These calculated values have been blurred a little, so none is exact.

Evaluating the migration barrier in all three dimensions for vacancy-assisted diffusion of substitutional palladium on tantalum sites in rock-salt tantalum(IV) carbide (remark: The lowest form has the vacancy as far from the guest as the definition allows, so they may repel, and be kept together only by the definition) with approximate DFT-r2SCAN gives about 4.8 eV.
Here the migration barrier in the (0 0 1) plane for vacancy-assisted diffusion of substitutional sulfur on nitrogen sites in aluminium nitride (2+ charge state) (remark: The guest and the vacancy have formal charges of one sign, so they may repel, and be kept together only by the definition) is given by approximate DFT-r2SCAN as 4.54 eV.
Result for interstitial tin diffusion in zinc monoxide (4+ charge state) (remark: r2SCAN's barrier changed by +0.32 eV from the smaller supercell to the larger, so it may not be converged in the cell's size; In r2SCAN another form that isn't compact lies up to 0.3 eV below the one that the barrier counts from), approximate DFT-r2SCAN level, migration barrier in the (0 0 1) plane: about 1.36 eV.
For interstitial boron diffusion in orthorhombic nickel monosilicide, the migration barrier along [1 0 0] at the approximate DFT-r2SCAN level of theory is about 1.1 eV.
At the approximate DFT-HSE06 level, the migration barrier in the (0 0 1) plane for vacancy-assisted diffusion of substitutional aluminum on zinc sites in zinc monoxide (1- charge state) is about 2.46 eV.
For interstitial calcium diffusion in zinc-blende boron nitride (2+ charge state) (remark: In r2SCAN a form with the displaced host atom further from the guest, or the host further rearranged, lies up to 0.3 eV below the lowest compact form), the approximate DFT-HSE06 migration barrier in all three dimensions is about 1.9 eV.
Note that the approximate DFT-r2SCAN migration barrier in all three dimensions for vacancy-assisted diffusion of substitutional cobalt on rhodium sites in elemental rhodium is about 1.8 eV.
According to approximate DFT-r2SCAN, the migration barrier in all three dimensions for interstitial antimony diffusion in elemental silicon (1+ charge state) (remark: In r2SCAN a form with the displaced host atom further from the guest, or the host further rearranged, lies up to 0.3 eV below the lowest compact form) equals 1.20 eV.
Property: migration barrier along [0 1 0]; system: Ta migration by the interstitial mechanism in Al2O3 (C2/m, θ-phase, charge +5) (remark: r2SCAN's barrier changed by +0.77 eV from the smaller supercell to the larger, so it may not be converged in the cell's size; In r2SCAN a form with the displaced host atom further from the guest, or the host further rearranged, lies up to 0.3 eV below the lowest compact form; The r2SCAN search in 240 sites also met a path whose top is at only about 2.1 eV); approximate DFT-r2SCAN value: about 1.73 eV.
The approximate DFT-HSE06 data give the migration barrier in all three dimensions for P migration by the interstitial mechanism in AlN (P63mc, wurtzite, charge -1) as 1.47 eV.
